Surrogate-model predictions

According to estimated r2SCAN+rVV10, tetragonal TaP(001) deposited on hexagonal C(0001) has a work of interfacial separation of 1.7 J m⁻².

According to estimated r2SCAN+rVV10, PdCoO₂(011̄1) covered by W(110) (remark: this method has passed no lab check, and failed one on pairs that react) has a work of separation (WoS) of 3.7 J m⁻².

According to estimated r2SCAN+rVV10, tetragonal V₅Si₃(101) deposited on orthorhombic Cu₃Sn(100) has a work of interfacial separation of 3.04 J m⁻².

At the estimated r2SCAN+rVV10 level, fcc Co(100) deposited on tetragonal WSi₂(001) shows a work of interfacial separation of 4.05 J m⁻².

At the estimated r2SCAN+rVV10 level, orthorhombic W₂C(111) deposited on rhombohedral CuInO₂(011̄2) (remark: this method failed a lab check: work of separation) shows a work of interfacial separation of 2.35 J m⁻².

According to estimated r2SCAN+rVV10, hexagonal Zn(0001) deposited on Heusler Co₂MnGe(110) has a work of interfacial separation of 2.55 J m⁻².

According to estimated r2SCAN+rVV10, cubic CoGa(111) deposited on B20 PdGa(100) has a work of interfacial separation of 3.34 J m⁻².

At the estimated r2SCAN+rVV10 level, tetragonal Pd₄S(110) deposited on cubic YbHg(100) shows a work of interfacial separation of 3.71 J m⁻².